Approximate values from a learned model for real and hypothetical materials.

Calculations on a GaN channel with an a-TiO1.71N0.19 dielectric with ML-r2SCAN with hybrid band edges (remark: a learned potential made the glass; this method failed a lab check) yield a conduction-edge offset (Ti1O1.71N0.19 minus GaN) of 0.39 eV.
With ML-HSE, we obtain for tellurium-site nitrogen in ZrGeTe4 in No. 36 (remark: further charges may be stable) a transition level ε(0/1-) measured from the VBM of 0.05 eV.
With ML-r²SCAN, we obtain for BaSrHoNbO6 in No. 225 an E_form of -3.39 eV atom⁻¹.
Calculations on the (31-1) surface of O2Cr2C3 in C2/m with an ML model of the study of adsorption in HSE06 (starting from r2SCAN's structures) yield a HSE06 adsorption energy of CO of -0.89 eV.
Calculations on Cu migration by the vacancy mechanism in Cu2CdSnS4 in I-42m (charge: 1, path: the easiest) with ML-r2SCAN on a learned potential's paths yield an E_mig of 1.14 eV.
With ML-r²SCAN, we obtain for RuTa on amorphous HfSiO4 with 4.5 O/nm² between them (remark: a learned potential made the glass; this method failed a lab check) an effective gate work function φ_m,eff of 4.71 eV.
With an ML model of a dielectric-dependent hybrid+SOC, we obtain for the LaAl0.75Sc0.25O3–SrHf0.75Sn0.25O3 heterointerface, coherently strained to (001)-oriented Ba0.5Ca0.5Hf0.75Ge0.25O3 (remark: this method failed a lab check) a band offset VBM(LaAl0.75Sc0.25O3) − VBM(SrHf0.75Sn0.25O3) of 0.65 eV.
With ML-r²SCAN, we obtain for La5Sb4Te in No. 71 an ω_p of 2.68 eV.
With ML-r2SCAN+rVV10, we obtain for NaKPb2Rh2 in No. 44 an E_form of -0.11 eV atom⁻¹.
Calculations on the (102) facet of NaMn2Ge2 in No. 139 with ML-DFT-LDA yield a work function φ of 3.94 eV.
Calculations on the ZnCdSe (37.5% Zn)–In0.375Al0.5625Ga0.0625As0.9375P0.0625 heterointerface, coherently strained to (001)-oriented InP with ML-HSE06+SOC (remark: this method failed a lab check) yield a band offset VBM(Zn0.375Cd0.625Se) − VBM(In0.375Al0.5625Ga0.0625As0.9375P0.0625) of -0.58 eV.
Calculations on the InAlAs (68.75% In)–CdS heterointerface, coherently strained to (110)-oriented In0.3125Ga0.6875As with ML-HSE06+SOC (remark: this method failed a lab check) yield a band offset VBM(In0.6875Al0.3125As) − VBM(CdS) of 1.39 eV.
With ML-r²SCAN, we obtain for Fe4Pd in No. 69 a predicted electronic band gap of 0.00 eV.
With ML-r²SCAN, we obtain for C12H12O3S in P-1 an α_V/3 at 300 K of 22.9 10⁻⁶/K.
With ML-r²SCAN, we obtain for Ca8Ta3NbGa4O24 in No. 14 an effective hole mass of 4.3 m_0.
Calculations on amorphous Ge0.44La0.42Si0.09Ta0.05O0.56N0.84 with ML-r2SCAN+rVV10 (remark: a learned potential made the glass) yield a Young's modulus of elasticity of 95 GPa.